Calculated results with some random noise added

An indium–indium defect pair (In_Si–In_Si) in silicon-I was studied in approximate HSE06, where its pairing energy (energy cost of separating the pair) for Fermi energy at the conduction band edge equals -0.65 eV.
Within approximate HSE06, a nitrogen–nitrogen defect pair (N_i–N_i) in monoclinic hafnium oxide (space group P2_1/c) (remark: N_i can rearrange into a lower defect) is found to have a pairing energy (energy cost of separating the pair) for N_i[2+] + N_i[2+] ⇌ (N_i–N_i)[4+] of 0.03 eV.
Within approximate HSE06, a lithium–iron defect pair (Li_i–Fe_Ga) in monoclinic gallium oxide is found to have a pairing energy (energy cost of separating the pair) for Fe_Ga[+] + Li_i[+] ⇌ (Fe_Ga–Li_i)[2+] of -0.15 eV.
Within approximate HSE06, a fluorine–hafnium defect pair (F_i–Hf_Si) in low quartz (silica) (remark: the host may rearrange around Hf_Si–F_i(0); Hf_Si–F_i can rearrange into a lower defect; F_i can rearrange into a lower defect) is found to have a pairing energy (energy cost of separating the pair) for neutral pair from neutral constituents of 0.69 eV.
Within approximate HSE06, a tungsten–strontium defect pair (W_Hf–Sr_Hf) in ordered Hf0.5Zr0.5O2 (space group Pc) (ordered alloy) is found to have a pairing energy (energy cost of separating the pair) for Sr_Hf[2−] + W_Hf[−] ⇌ (Sr_Hf–W_Hf)[3−] of -0.29 eV.
A scandium–boron defect pair (Sc_Al–B_Al) in wurtzite aluminum nitride was studied in approximate HSE06, where its pairing energy (energy cost of separating the pair) for Fermi energy at the valence band edge equals 0.35 eV.
Within approximate HSE06, a hafnium–hafnium defect pair (Hf_Al–Hf_Al) in theta-alumina is found to have a pairing energy (energy cost of separating the pair) for Hf_Al[0] + Hf_Al[+] ⇌ (Hf_Al–Hf_Al)[+] of 0.68 eV.
An oxygen–lithium defect pair (O_N–Li_Ga) in wurtzite gallium nitride was studied in approximate HSE06, where its pairing energy (energy cost of separating the pair) for Li_Ga[2−] + O_N[+] ⇌ (Li_Ga–O_N)[−] equals 1.68 eV.
A zirconium–silicon defect pair (Zr_In–Si_In) in bixbyite indium oxide was studied in approximate HSE06, where its pairing energy (energy cost of separating the pair) for neutral pair from neutral constituents equals 0.14 eV.